Approximate values from a learned model for known or invented materials

[ML-r²SCAN] tetragonal FeSb₂Sr₆ (P-42m): predicted Eg = 0.00 eV
[ML-r²SCAN+rVV10] amorphous strontium zinc oxide (Sr₀.₉₂Zn₀.₀₈O) (remark: a learned potential made the glass): Young's modulus of elasticity = 51.9 GPa
[ML-RPBE] monoclinic C₈Ni₉P₄Pt₃ (P2₁/m), (012) face: adsorption energy of OH calculated with the RPBE functional = -0.55 eV
[ML-r²SCAN] tetragonal CaIn₈Mn₄ (I4/mmm): bulk modulus B0 = 56 GPa
[an ML model of the study of a defect (r²SCAN+rVV10, against HSE06's band edges)] triclinic S₃Sb₁₆Se₂₁ (P-1), lithium at an interstitial site (Liᵢ) (remark: further charges may be stable): defect formation energy E_f (EF at midgap, most favorable chemical potentials) = 0.41 eV
[ML-r²SCAN+rVV10] Sr8La4TaNb3O24 (C2/m): formation enthalpy = -3.39 eV atom⁻¹
[ML-r²SCAN+rVV10] monolayer h-BN on Pd(100): unrelaxed interfacial cleavage energy = 0.62 J/m²
[ML-r²SCAN] tetragonal Hf₄Ni₃Ti (P4/mmm): formation enthalpy = -0.28 eV atom⁻¹